Properties predicted by machine learning for possibly hypothetical materials (not simulated directly).

melt-quenched amorphous (B$_2$O$_3$)$_{0.887}$(ZrO$_2$)$_{0.113}$ | ML-r²SCAN+rVV10 (remark: a learned potential made the glass) | mass per unit volume: 2.13 g cm⁻³
CaCd2In2O7·H2O (space group Aea2), Ca and Cd on each other's sites, charge: 0 | ML-r2SCAN | close anti-site pair energy: 0.34 eV
triclinic Ni1 Sn2 Ti5 (space group P1) | ML-r2SCAN | incompressibility: 116 GPa
triclinic Co1 H9 K2 Li1 Sc1 (space group P1) | ML-r2SCAN | incompressibility: 26.8 GPa
As$_2$O$_3$ (2L) | ML-r²SCAN+rVV10 (remark: this method failed a lab check) | interfacial work of separation: 0.285 J/m²
monoclinic Ba3 Rh1 Se5 (space group P2$_1$), (021) surface plane | ML-r2SCAN | surface energy γ: 0.43 J/m²
hexagonal tin disulfide (space group P6$_3$mc), point defect F$_\text{S}$, in the growth that favours it most | ML-r²SCAN+rVV10 with HSE06 band edges (remark: further charges may be stable) | formation energy for E$_F$ in the middle of the band gap: 0.15 eV
amorphous SiO2/HfO2 with an oxide layer of 50% Ta and 50% Sr | ML-r2SCAN (remark: a learned potential made the glass; this method failed a lab check; the HfO2 is largely crystalline) | threshold voltage shift: -0.656 V
rhombohedral Bi1 Li1 O6 Ti2 (space group R$\bar{3}$) | ML-HSE06 | predicted energy gap: 3.82 eV
amorphous B72P21Ta7 | ML-r2SCAN (remark: a learned potential made the glass; the modulus is about 15% above a fully relaxed glass's) | elastic modulus (E): 188 GPa
LaSc3O6 (space group P21/m), Sc on La's site, in the growth that favours it most | ML-r²SCAN with HSE06 band edges (remark: further charges may be stable) | formation energy for E$_F$ in the middle of the band gap: 1.05 eV
CrRu7C2 (space group Cmc21) | ML-r2SCAN | shear modulus: 174 GPa
CaZn2O3 (space group Cmc21), (010) surface | ML-PBEsol | ionization potential: 4.97 eV
monoclinic Bi2 O12 Se3 (space group C2/c), (110) surface plane | ML-r2SCAN | surface energy γ: 0.29 J/m²
tetragonal Bi1 La1 Pd2 Sb1 Sc1 (space group P$\bar{4}$m2) | ML-r²SCAN+rVV10 (remark: without LO-TO splitting) | maximum zone-center phonon frequency (no LO-TO splitting): 202 cm-1
interface of In$_x$Al$_{1-x}$As (x = 0.8125) with In$_x$Ga$_{1-x}$Sb (x = 0.0625), strained to In$_{0.125}$Ga$_{0.875}$As (001) | ML-HSE06 + spin-orbit coupling (remark: this method failed a lab check) | E$_v$(In$_{0.8125}$Al$_{0.1875}$As) - E$_v$(In$_{0.0625}$Ga$_{0.9375}$Sb): -0.96 eV